Properties predicted by machine learning:

crystal; symmetry; case; theory; remark; result
Mg2SiO4; Imma; F on O's site; ML-HSE; further charges may be stable; (+/0) defect level above the top of the valence band 6.46 eV
amorphous iron-cobalt-niobium (47 at.% Fe, 37 at.% Co and 16 at.% Nb); -; -; ML-r²SCAN; "a learned potential made the glass; the modulus is about 15% above a fully relaxed glass's"; elastic modulus 153 GPa
Cd(0001)/ML BiOI contact; -; -; ML-r2SCAN+rVV10; -; rigid work of separation 0.34 J m⁻²
AcCl3; P6_3/m; point defect Mg(Ac); ML-r2SCAN+rVV10 with HSE06 band edges; further charges may be stable; (0/−) defect level above the top of the valence band 1.80 eV
β-Al0.5In0.25Ga1.25O3/β-Al0.75Ga1.25O3 on β-AlIn0.25Ga0.75O3(001); -; -; an ML model of a dielectric-dependent hybrid + SOC; this method failed a lab check; conduction band discontinuity ΔEc (positive if higher in β-Al0.75Ga1.25O3) 0.47 eV
amorphous Si29.53La7.1Mg0.75O46.97N15.66; -; -; ML-r²SCAN; a learned potential made the glass; formation energy -2.54 eV per atom
NaBaRhH6; F-43m; -; ML-r²SCAN; -; me* 0.69 m0
Ge2Se3; C2; -; ML-r2SCAN+rVV10; -; static dielectric constant ε0 9.8
CaMo2Se4(AsSe4)2(010) slab; P2_1/c; -; ML-r²SCAN; -; E_ads(O) from r2SCAN 1.25 eV
amorphous Sn26.4In4.9Ga3.5O65.3; -; -; ML-r2SCAN+rVV10; a learned potential made the glass; elastic modulus 127 GPa
Cs3TaSe4; I-43m; -; ML-r²SCAN; -; optical dielectric constant calculated with r2SCAN 3.64
RaZn3Se4; P3_121; point defect F(Se); ML-HSE; further charges may be stable; (+/0) defect level above the top of the valence band 2.10 eV